{"compound": "Ba4Ca2Pt20Re", "space_group": "Ima2", "method": "ML-r²SCAN", "estimated band gap [eV]": 0.00}
{"compound": "C8H7CuZnN3", "space_group": "C2/c", "method": "ML-r2SCAN+rVV10", "estimated band gap [eV]": 2.05}
{"compound": "PdRh3Sr4", "space_group": "P4/mbm", "method": "ML-r²SCAN", "estimated band gap [eV]": 0.00}
{"compound": "Br8H2NpTl", "space_group": "P-1", "method": "ML-r2SCAN+rVV10", "estimated band gap [eV]": 0.75}
{"compound": "Al2N4SiZn", "space_group": "P-1", "method": "ML-r²SCAN", "estimated band gap [eV]": 4.06}
{"compound": "Si4Y11Zr", "space_group": "R-3m", "method": "ML-r²SCAN", "estimated band gap [eV]": 0.00}
{"compound": "O8Rb", "space_group": "R-3m", "method": "ML-r²SCAN", "estimated band gap [eV]": 0.00}
{"compound": "AlBa12Zn6", "space_group": "Im-3", "method": "ML-r²SCAN", "estimated band gap [eV]": 0.00}
{"compound": "Os2Si2Sm", "space_group": "I4/mmm", "method": "ML-PBEsol", "remark": "4f levels left out", "estimated band gap [eV]": 0.00}
{"compound": "Ni2Rh2Zn", "space_group": "C2/m", "method": "ML-r²SCAN", "estimated band gap [eV]": 0.00}
{"compound": "Fe6Ge2Rh", "space_group": "R-3m", "method": "ML-r²SCAN", "estimated band gap [eV]": 0.00}
{"compound": "F6K2RhTl", "space_group": "Fm-3m", "method": "ML-optB86b-vdW", "estimated band gap [eV]": 2.11}